A fitted model's guesses for possibly hypothetical materials (not first-principles results)

Task: estimate the ML-r2SCAN+rVV10 with HSE06 band edges result for oxygen incorporated on the arsenic sublattice in monoclinic SiAs (silicon arsenide) (space group C2/m) (remark: further charges may be stable).
Answer: (0/−) defect level below the bottom of the conduction band 0.78 eV

Task: estimate the ML-r2SCAN with HSE06 band edges result for lithium incorporated on the calcium sublattice in triclinic Ca5 Ge3 O11 (space group P-1) (remark: further charges may be stable).
Answer: (0/−) defect level below the bottom of the conduction band 3.93 eV

Task: estimate the ML-DD-RSH-CAM result for a magnesium-on-calcium antisite in orthorhombic Ca4 Mg2 Mo2 O25 P4 W1 (space group P2<sub>1</sub>2<sub>1</sub>2<sub>1</sub>) (remark: further charges may be stable).
Answer: (0/−) defect level below the bottom of the conduction band 0.77 eV

Q: What does ML-r2SCAN with HSE06 band edges give for N on O's site in YZnAsO (space group P4/nmm) (remark: further charges may be stable)?
A: The (0/−) defect level below the bottom of the conduction band is 1.83 eV.

Task: estimate the ML-r2SCAN with HSE06 band edges result for Mn on Y's site in YF3 (space group P63/m) (remark: further charges may be stable).
Answer: (0/−) defect level below the bottom of the conduction band 5.67 eV

Q: What does ML-DD-RSH-CAM give for the phosphorus vacancy in tetragonal Al1 In1 P2 (space group P-4m2) (remark: further charges may be stable)?
A: The (0/−) defect level below the bottom of the conduction band is 0.61 eV.

Task: estimate the ML-DD-RSH-CAM result for a native calcium interstitial in orthorhombic Au2 Ca1 Se4 Sn1 (space group I222) (remark: further charges may be stable).
Answer: (0/−) defect level below the bottom of the conduction band 0.34 eV

Q: What does ML-DD-RSH-CAM give for niobium incorporated on the zirconium sublattice in rhombohedral BaZrO<sub>3</sub> (barium zirconate) (space group R-3c) (remark: further charges may be stable)?
A: The (0/−) defect level below the bottom of the conduction band is 0.69 eV.

Task: estimate the ML-HSE06 result for lithium incorporated on the zinc sublattice in cubic ZnF<sub>2</sub> (zinc fluoride) (space group Fm-3m) (remark: further charges may be stable).
Answer: (0/−) defect level below the bottom of the conduction band 5.61 eV

Q: What does ML-r2SCAN with HSE06 band edges give for oxygen incorporated on the phosphorus sublattice in monoclinic As1 Mg1 P1 Si1 (space group Cc) (remark: further charges may be stable)?
A: The (0/−) defect level below the bottom of the conduction band is 0.55 eV.

Q: What does ML-r2SCAN+rVV10 with HSE06 band edges give for nitrogen incorporated on the tellurium sublattice in monoclinic Ag2 S3 Sc2 Te1 (space group C2) (remark: further charges may be stable)?
A: The (0/−) defect level below the bottom of the conduction band is 1.82 eV.

Q: What does ML-HSE06 give for Zn on In's site in InAl2As3 (space group Cc) (remark: further charges may be stable)?
A: The (0/−) defect level below the bottom of the conduction band is 2.01 eV.

Q: What does ML-HSE06 give for nitrogen incorporated on the oxygen sublattice in monoclinic Ac2 O5 Si1 (space group P2<sub>1</sub>/c) (remark: further charges may be stable)?
A: The (0/−) defect level below the bottom of the conduction band is 3.91 eV.

Task: estimate the ML-DD-RSH-CAM result for the magnesium vacancy in orthorhombic Cd1 Mg3 Se4 (space group Pmn2<sub>1</sub>) (remark: further charges may be stable).
Answer: (0/−) defect level below the bottom of the conduction band 2.14 eV

Task: estimate the ML-HSE06 result for the tellurium vacancy in cubic As2 Nb3 Te5 (space group I-43m) (remark: further charges may be stable).
Answer: (0/−) defect level below the bottom of the conduction band 0.40 eV

Q: What does ML-DD-RSH-CAM give for B on Cd's site in CdSnP2 (space group I-42d) (remark: further charges may be stable)?
A: The (0/−) defect level below the bottom of the conduction band is 0.01 eV.